Surrogate-model predictions

When a P6/mmm SrAg₅ (0001)/Pm3̄m ThTe (111) junction is calculated with ML-r2SCAN+rVV10, the work of separation is 2.2 J/m².
When a Fm3̄m YSe (100)/P4/mbm Hf₃Ge₂ (100) junction is calculated with ML-r2SCAN+rVV10, the work of separation is 1.5 J/m².
When a Pm3̄m SrHg (110)/Pbcm TlF (001) junction is calculated with ML-r2SCAN+rVV10 (remark: this method failed a lab check: work of separation), the work of separation is 1.2 J/m².
We ran ML-r2SCAN+rVV10 on P63mc AlN(10-10) on Fd-3m La2Zr2O7(110) and found that its work of separation is 1.3 J/m².
When Na (110) in contact with HfSiO₄ (101) is calculated with ML-r2SCAN+rVV10 (remark: this method failed a lab check: a work of adhesion's change between two substrates), the work of separation is 1.1 J/m².
When a P6₃/mmc Hf (0001)/Fm3̄m TaC (100) junction is calculated with ML-r2SCAN+rVV10, the work of separation is 3.6 J/m².
We ran ML-r2SCAN+rVV10 on Pm-3m Ni3Ge(110) on Cmc21 BaZnF4(010) (remark: this method failed a lab check: work of separation) and found that its work of separation is 0.7 J/m².
We ran ML-r2SCAN+rVV10 on a P4/mmm CuAu (101)/P4₂/mnm CrO₂ (100) junction and found that its work of separation is 1.7 J/m².
When an I4/m Nb₅Se₄ (100)/Imma BaPbO₃ (001) junction is calculated with ML-r2SCAN+rVV10 (remark: this method failed a lab check: work of separation), the work of separation is 2.1 J/m².
When Immm LiC(011) on P42/mmc PtS(101) is calculated with ML-r2SCAN+rVV10, the work of separation is 1.5 J/m².
We ran ML-r2SCAN+rVV10 on I-42d CuInS2(110) on F-43m CdTe(110) and found that its work of separation is 0.4 J/m².
When Pm-3m ScPt3(111) on R-3 ZnGeO3(0001) is calculated with ML-r2SCAN+rVV10 (remark: this method failed a lab check: work of separation), the work of separation is 1.6 J/m².
When Os (0001) in contact with Ru-terminated RuSi (111) is calculated with ML-r2SCAN+rVV10 (remark: this method has passed no lab check, and failed one on pairs that react), the work of separation is 4.3 J/m².
When a Fm3̄m ScSe (100)/P6₃/mcm Hf₅Si₃ (101̄0) junction is calculated with ML-r2SCAN+rVV10, the work of separation is 1.9 J/m².
When a P6̄m2 ZrTe (101̄0)/Pmmn Cu₃Al (021) junction is calculated with ML-r2SCAN+rVV10, the work of separation is 0.9 J/m².
When Pm-3m ZrIr3(111) on P63/mmc V2AlC(0001) is calculated with ML-r2SCAN+rVV10, the work of separation is 6.4 J/m².
When I41/a SrWO4(001) on F-43m AlAs(110) is calculated with ML-r2SCAN+rVV10, the work of separation is 0.8 J/m².
When a Fm3̄m Co (111)/Fm3̄m Co₂FeAl (111) junction is calculated with ML-r2SCAN+rVV10, the work of separation is 4.4 J/m².
When Nb (110) in contact with TiC (001) is calculated with ML-r2SCAN+rVV10 (remark: this method has passed no lab check, and failed one on pairs that react), the work of separation is 3.8 J/m².
We ran ML-r2SCAN+rVV10 on P-6m2 WN(10-12) on P-6m2 MoC(10-10) and found that its work of separation is 6.9 J/m².
When P63mc CdSe(10-10) on F-43m BeSe(111)A is calculated with ML-r2SCAN+rVV10, the work of separation is 0.6 J/m².
When a F4̄3m ZnS (110)/Pnma YFeO₃ (110) junction is calculated with ML-r2SCAN+rVV10, the work of separation is 0.8 J/m².
When a Cmcm YGe₃ (001)/R3̄m Ge₄As₂Te₇ (0001) junction is calculated with ML-r2SCAN+rVV10 (remark: this method failed a lab check: work of separation), the work of separation is 0.8 J/m².
When a P4/mmm CuAu (110)/Fm3̄m SrF₂ (111) junction is calculated with ML-r2SCAN+rVV10 (remark: this method failed a lab check: work of separation), the work of separation is 0.5 J/m².
We ran ML-r2SCAN+rVV10 on Pm-3m PdCu3(110) on 4H SiC(11-20) (remark: this method failed a lab check: work of separation) and found that its work of separation is 2.8 J/m².
When a Cmcm ZrSi₂ (021)/P6₃/mmc SrCuAs (112̄0) junction is calculated with ML-r2SCAN+rVV10 (remark: this method failed a lab check: work of separation), the work of separation is 1.4 J/m².
We ran ML-r2SCAN+rVV10 on an Im3̄m Nb (110)/Fm3̄m Ba₂MgWO₆ (110) junction (remark: this method failed a lab check: work of separation) and found that its work of separation is 1.9 J/m².
When a C2/c CaAl₄O₇ (100)/P2₁2₁2₁ BaSiO₃ (001) junction is calculated with ML-r2SCAN+rVV10, the work of separation is 1.2 J/m².
We ran ML-r2SCAN+rVV10 on a P6₃/mmc Dy (101̄1)/Fm3̄m CaTe (100) junction (remark: this method failed a lab check: work of separation) and found that its work of separation is 0.9 J/m².
We ran ML-r2SCAN+rVV10 on an Imm2 Cu₂GeTe₃ (101)/Pnma IrSi (010) junction and found that its work of separation is 1.8 J/m².
We ran ML-r2SCAN+rVV10 on a P4₂/mnm IrO₂ (110)/Fm3̄m BaSe (100) junction (remark: this method failed a lab check: work of separation) and found that its work of separation is 1.1 J/m².
We ran ML-r2SCAN+rVV10 on Im-3m Li(110) on P6/mmm LaZn5(0001) and found that its work of separation is 2.1 J/m².